Formula, Theory, Remark, Threshold voltage shift ΔV_th [V]
amorphous SiO2/HfO2 interface modified by an oxide layer of 75 at.% V and 25 at.% Ge on a cation basis, ML-r2SCAN, a learned potential made the glass; this method failed a lab check; the HfO2 is largely crystalline, -0.189
"amorphous SiO2/HfO2 with an oxide layer of 50% W and 50% Sc, at 10.9×10¹⁴ cations/cm²", ML-r2SCAN, a learned potential made the glass; this method failed a lab check; the HfO2 is largely crystalline, -0.132
amorphous SiO2/HfO2 interface modified by an oxide layer of 75 at.% Y and 25 at.% Dy on a cation basis, ML-r2SCAN, a learned potential made the glass; this method failed a lab check; the HfO2 is largely crystalline, -0.390
amorphous SiO2/HfO2 with an oxide layer of 75% Pr and 25% Ta, ML-r2SCAN, a learned potential made the glass; this method failed a lab check; the HfO2 is largely crystalline, -0.454
amorphous SiO2/HfO2 interface modified by an oxide layer of 50 at.% Be and 50 at.% Rb on a cation basis, ML-r2SCAN, a learned potential made the glass; this method failed a lab check; the HfO2 is largely crystalline, -1.184
amorphous SiO2/HfO2 with an oxide layer of 50% Ce and 50% Sm, ML-r2SCAN, a learned potential made the glass; this method failed a lab check; the HfO2 is largely crystalline, -0.480
amorphous SiO2/HfO2 interface modified by an oxide layer of 50 at.% C and 50 at.% V on a cation basis, ML-r2SCAN, a learned potential made the glass; this method failed a lab check; the HfO2 is largely crystalline, -0.357
amorphous SiO2/HfO2 with an oxide layer of 50% Be and 50% Lu, ML-r2SCAN, a learned potential made the glass; this method failed a lab check; the HfO2 is largely crystalline, -0.130
amorphous SiO2/HfO2 with a dipole layer of Sn oxide (10.9×10¹⁴ cations/cm²), ML-r2SCAN, a learned potential made the glass; this method failed a lab check; the HfO2 is largely crystalline, -0.016
amorphous SiO2/HfO2 interface modified by an oxide layer of 75 at.% Mo and 25 at.% Na on a cation basis, ML-r2SCAN, a learned potential made the glass; this method failed a lab check; the HfO2 is largely crystalline, -0.757
amorphous SiO2/HfO2 with an oxide layer of 75% Nb and 25% Ra, ML-r2SCAN, a learned potential made the glass; this method failed a lab check; the HfO2 is largely crystalline, -0.558
amorphous SiO2/HfO2 interface modified by an oxide layer of 75 at.% Ta and 25 at.% Ca on a cation basis, ML-r2SCAN, a learned potential made the glass; this method failed a lab check; the HfO2 is largely crystalline, -0.316
amorphous SiO2/HfO2 interface modified by an oxide layer of 75 at.% P and 25 at.% V on a cation basis, ML-r2SCAN, a learned potential made the glass; this method failed a lab check; the HfO2 is largely crystalline, -0.457
amorphous SiO2/HfO2 with an oxide layer of 75% Nb and 25% Cs, ML-r2SCAN, a learned potential made the glass; this method failed a lab check; the HfO2 is largely crystalline, -0.782
amorphous SiO2/HfO2 interface modified by an oxide layer of 75 at.% Eu and 25 at.% Ge on a cation basis, ML-r2SCAN, a learned potential made the glass; this method failed a lab check; the HfO2 is largely crystalline, -0.363
amorphous SiO2/HfO2 interface modified by an oxide layer of 75 at.% U and 25 at.% B on a cation basis, ML-r2SCAN, a learned potential made the glass; this method failed a lab check; the HfO2 is largely crystalline, -0.277